{"formula": "Si0.96875Sn0.03125/Zn0.125Mg0.875S0.875Se0.125 on Si(001)", "xc": "ML-HSE06+SOC", "remark": "this method failed a lab check", "conduction band lineup (second layer measured from the first layer) [eV]": 0.46}